## tetragonal CsMg$_3$GeAs (P4/nmm), temperature: 300
ML-DFT-r2SCAN results
mean lattice thermal conductivity with one isotope of each element at 300 K by the Boltzmann equation in r2SCAN: 3.4 W/(m K)

## amorphous arsenic-tellurium-sulfur (13 at.% As, 40 at.% Te and 47 at.% S)
ML-r2SCAN+D3 results
remark: a learned potential made the glass
formation energy: 0.06 eV/atom

## orthorhombic Ga$_2$BrCl$_4$F (Cmce)
ML-r2SCAN+rVV10 results
mean electron mass: 0.57 m_e

## amorphous germanium-arsenic-selenium (6 at.% Ge, 17 at.% As and 77 at.% Se)
ML-DFT-HSE06 results
remark: a learned potential made the glass
predicted gap without tail states: 2.23 eV

## Sr4MnAs4 (P42/nmc)
ML-DFT-r2SCAN results
phonon-limited resistivity at 300 K: 152 μΩ cm

## monoclinic K$_2$SiS$_4$ (C2), (100) slab, from the bulk band edges
ML-DFT-HSE06 results
ionization energy: 5.62 eV

## HfCo/a-HfO$_2$ stack
ML-DFT-r2SCAN results
remark: a learned potential made the glass
unrelaxed work of separation: 3.56 J/m²

## orthorhombic BaMg$_{23}$Nb$_{14}$Pt$_{31}$ (Pmma)
ML-DFT-r2SCAN results
bulk modulus: 139 GPa

## orthorhombic Fr$_2$PdH$_6$ (Cmcm), point defect Ga$_\text{H}$
ML-r2SCAN with HSE06 band edges results
remark: further charges may be stable
transition level above valence band (0/-1): 3.32 eV

## AlGaN (18.75% Al)–Mg$_{0.375}$Cd$_{0.0625}$Zn$_{0.5625}$O heterointerface, (0001) orientation, at the in-plane lattice constant of InN
ML-HSE06 + spin-orbit coupling results
remark: this method failed a lab check
electron barrier from the first layer into the second: 0.04 eV

## a-Si$_{17.3}$B$_{13}$Li$_{5.1}$Ba$_{3.9}$O$_{60.6}$
ML-r2SCAN+rVV10 results
remark: a learned potential made the glass
formation energy: -2.84 eV/atom

## tetragonal Tl$_2$HgGeSe$_4$ (I-42m), absolute temperature 300 K
ML-r2SCAN+rVV10 results
isotopically pure lattice thermal conductivity: 0.38 W/(m K)